A fitted model's guesses for materials that may not exist (not calculations):

ML-r2SCAN+rVV10 with HSE06 band edges run on Cd3Se2S (space group #122), S-on-Se antisite defect, under the most favorable growth conditions for the defect (remark: further charges may be stable) finished: defect formation enthalpy with the Fermi energy at midgap = 0.00 eV
an ML model of the study of a defect (r2SCAN, against HSE06's band edges) run on Ti2ON2 (space group #36), F at an interstitial site (remark: further charges may be stable) finished: E_f(defect) at EF = (EV + EC)/2 for the most favorable chemical potentials = 2.29 eV
ML-r2SCAN with HSE06 band edges run on strontium fluorovanadate (space group #176), Cl-for-O substitution, under the most favorable growth conditions for the defect (remark: further charges may be stable) finished: defect formation enthalpy with the Fermi energy at midgap = 1.16 eV
an ML model of the study of a defect (r2SCAN+rVV10, against HSE06's band edges) run on AgBe2GaTe4 (space group #121), H at an interstitial site (remark: further charges may be stable) finished: E_f(defect) at EF = (EV + EC)/2 for the most favorable chemical potentials = 1.76 eV
ML-r2SCAN with HSE06 band edges run on InSiAs (space group #44), In-site vacancy, under the most favorable growth conditions for the defect (remark: further charges may be stable) finished: defect formation enthalpy with the Fermi energy at midgap = 2.30 eV
ML-r2SCAN with HSE06 band edges run on orthorhombic scandium tungstate, Mg-for-Sc substitution, under the most favorable growth conditions for the defect (remark: further charges may be stable) finished: defect formation enthalpy with the Fermi energy at midgap = 0.60 eV
ML-r2SCAN with HSE06 band edges run on Ag2CdTeSe4 (space group I-4), Ag on Cd's site, in the growth that favours it most (remark: further charges may be stable) finished: defect formation enthalpy with the Fermi energy at midgap = -0.02 eV
ML-r2SCAN+rVV10 with HSE06 band edges run on BiSbTe3 (space group #62), H at an interstitial site, under the most favorable growth conditions for the defect (remark: further charges may be stable) finished: defect formation enthalpy with the Fermi energy at midgap = 1.38 eV